Approximate values from a learned model (not calculations):

According to ML-r2SCAN+rVV10 with HSE06 band edges, a film of Nb(110) on C(111) (diamond structure) has an electron injection barrier of 4.03 eV. At the ML-r2SCAN+rVV10 with HSE06 band edges level, a film of Ce(111) on YF3(111) (β-YF3 structure) shows an electron injection barrier of 2.78 eV. According to ML-r2SCAN+rVV10 with HSE06 band edges, Al(111) on YTaO4(−111) (M′-fergusonite structure) has an electron injection barrier of 1.18 eV. At the ML-r2SCAN+rVV10 with HSE06 band edges level, Ag(111) on Li2SiO3(100) (lithium metasilicate structure) shows an electron injection barrier of 3.74 eV.